Predictions of a model fitted to DFT for known or invented materials (not calculations).

ML-r²SCAN with HSE06 band edges run on AgAlSiS₄ (I4̄), S vacancy, growth conditions most conducive to defect formation (remark: further charges may be stable) finished: formation energy with the Fermi level at midgap = 2.07 eV
ML-r²SCAN with HSE06 band edges run on CaCuSbOSe2 (P21/m), Se vacancy, in the growth that favours it most (remark: further charges may be stable) finished: formation energy with the Fermi level at midgap = 1.79 eV
ML-r²SCAN with HSE06 band edges run on ErMoO4F (P21/c), S on F's site, in the growth that favours it most (remark: further charges may be stable) finished: formation energy with the Fermi level at midgap = 1.94 eV
ML-r²SCAN+rVV10 with HSE06 band edges run on ordered Ga₀.₇₅Al₀.₂₅Sb (P4̄3m), Mg at the Ga position, growth conditions most conducive to defect formation (remark: further charges may be stable) finished: formation energy with the Fermi level at midgap = 0.33 eV
an ML model of the study of a defect (r²SCAN, against HSE06's band edges, with one trapped carrier's self-interaction removed) run on MgTi₂S₅ (Cmcm), S vacancy (remark: further charges may be stable) finished: ΔH_f of the defect at E_F = E_VBM + E_g/2 in its most favorable growth limit = 0.48 eV
ML-r²SCAN+rVV10 with HSE06 band edges run on GaSe (P63/mmc), F on Se's site, in the growth that favours it most (remark: further charges may be stable) finished: formation energy with the Fermi level at midgap = 1.66 eV
ML-r²SCAN+rVV10 with HSE06 band edges run on BaMg₂Bi₂ (P3̄m1), Er at the Ba position, growth conditions most conducive to defect formation (remark: further charges may be stable) finished: formation energy with the Fermi level at midgap = 0.51 eV
ML-r²SCAN with HSE06 band edges run on dysprosium(III) sulfide (Fddd), Dy vacancy, growth conditions most conducive to defect formation (remark: further charges may be stable) finished: formation energy with the Fermi level at midgap = 2.62 eV
ML-r²SCAN+rVV10 with HSE06 band edges run on NaNb₄Br₁₁ (Pmma), H interstitial, growth conditions most conducive to defect formation (remark: further charges may be stable) finished: formation energy with the Fermi level at midgap = 1.15 eV
ML-r²SCAN with HSE06 band edges run on dicalcium aluminate (Fmmm), Tl at the Ca position, growth conditions most conducive to defect formation (remark: further charges may be stable) finished: formation energy with the Fermi level at midgap = 1.09 eV
ML-r²SCAN with HSE06 band edges run on Ag₃GaS₃ (P2₁/c), S vacancy, growth conditions most conducive to defect formation (remark: further charges may be stable) finished: formation energy with the Fermi level at midgap = 1.23 eV
ML-r²SCAN with HSE06 band edges run on Zn4SiN4 (P21/c), N vacancy, in the growth that favours it most (remark: further charges may be stable) finished: formation energy with the Fermi level at midgap = 0.85 eV